Machine-learning estimates for materials that may not exist (not simulated directly)

1. BaSnAs2O8 (P-3): ML-r²SCAN effective mass of holes 3 m_0
2. Sc4AgGa3 (P4/mmm), (112) surface: ML-r2SCAN+rVV10 surface energy 1.5 J/m²
3. AlNa<sub>3</sub>F<sub>6</sub> (C2/c): ML-r²SCAN effective mass of holes 21 m_0
4. SrY6MgSi2S15 (Cmmm), Cl on S's site: ML-r2SCAN+rVV10 with HSE06 band edges (remark: further charges may be stable) (+1/0) CTL above the VBM 2.7 eV
5. NbS<sub>2</sub>/single-layer WS<sub>2</sub>: ML-r2SCAN+rVV10 with HSE06 band edges (remark: this method failed a lab check) E<sub>c</sub> − E<sub>F</sub> at the interface 2.0 eV
6. IrRuS<sub>4</sub> (P2<sub>1</sub>/c), S vacancy hopping, path: the easiest: ML-r2SCAN on a learned potential's paths migration barrier 2.1 eV
7. AlCuNiNb (P-3): ML-r²SCAN plasma energy 2.9 eV
8. amorphous Si77Al15Ni8 oxynitride with 43% N: ML-r2SCAN with HSE06's shift (remark: a learned potential made the glass; this method failed a lab check) estimated optical band gap E<sub>g</sub> from the Tauc plot 4.4 eV
9. MoTi<sub>2</sub>N (P6<sub>3</sub>/mmc): ML-r²SCAN estimated VBM–CBM gap 0.0 eV
10. Ta<sub>2</sub>Hf<sub>6</sub>Y<sub>4</sub>N<sub>5</sub>(203) slab (C2/m): ML-GGA-PBEsol electron work function 3.4 eV
11. Ti<sub>2</sub>HfB<sub>6</sub>(130) slab (C2/m): ML-r2SCAN+rVV10 electron work function 4.3 eV
12. cubic LaB<sub>6</sub> (111) on tetragonal ThOTe (001): ML-r2SCAN+rVV10 with HSE06 band edges (remark: this method failed a lab check) E<sub>c</sub> − E<sub>F</sub> at the interface -0.3 eV